None of the values below was calculated or measured; each is a machine-learned estimate of what the named method would yield. Some random noise has been added.

ML-predicted r2SCAN predicts the dopant segregation energy (positive if the dopant prefers the semiconductor interior to every interface site) for an interstitial Ti atom in the interfacial region of amorphous Al2Hf2O7/Si(001) (remark: an idealized interface; a learned potential made the glass) to be -0.4 eV.
Within the ML-predicted HSE06 approximation, the cumulative binding energy for a single SeAs3V defect in silicon (remark: all defects neutral) takes the value 8.3 eV.
For Zn occupying one Si site at the boundary between Si3Ge(001) and a film of amorphous Al2O3 (remark: an idealized interface; a learned potential made the glass), we find the ML-predicted r2SCAN segregation energy (final minus initial energy as the dopant leaves the semiconductor interior for the best interface site) to be 0.1 eV.
[ML-predicted r2SCAN] The energy of segregation (dopant at the optimal interface site minus dopant in the semiconductor) for the Sc interstitial at the Zn (hcp)/Si(111) interface (remark: an idealized interface) is -2.73 eV.
Note on the Co(0001)/pseudobrookite-type Ta3N5(011) boundary decorated with C at 1/4 monolayer coverage (remark: not checked against measurements): relaxed separation energy per unit area with ML-predicted r2SCAN is 2.07 J/m2.
In ML-predicted r2SCAN, the segregation energy (minimum dopant energy over interface sites minus its energy within the semiconductor) associated with the Zr interstitial at the interface of ZrIr3 (relaxed from COD 1523584) on SiGe(001) (remark: an idealized interface) is -3.0 eV.
Density functional theory with ML-predicted HSE06 puts the binding energy (separated minus paired, all defects neutral) for Sn on the Ge sublattice adjacent to an extra B atom between lattice sites in SiGe, ordered as zinc blende (the real alloy is random) at 0.3 eV.
ML-predicted r2SCAN puts the segregation energy (energy change on moving the dopant from inside the semiconductor to its most stable interface site) for one Ag atom in an interstitial position placed at the GdSi (FeB type)-on-Si(110) interface (remark: an idealized interface) at about -3.18 eV.
For an interface between FeB4 and Si(110) containing a single C interstitial (remark: an idealized interface), ML-predicted r2SCAN gives the best-site segregation energy as -1.42 eV.
In the case of Sc at an interstitial site at the junction of Pt (fcc) and SiGe(001) (remark: an idealized interface), the interface segregation energy (lowest-energy interface site minus semiconductor bulk site) from ML-predicted r2SCAN is -3.6 eV.
With exchange and correlation described by ML-predicted r2SCAN, the relaxed separation energy per unit area for an interface holding Cl at 3.4 atoms per nm² between TiAl(101) and ZrO2(210) (polar orthorhombic hafnia structure) (remark: not checked against measurements) is about 0.30 J/m2.
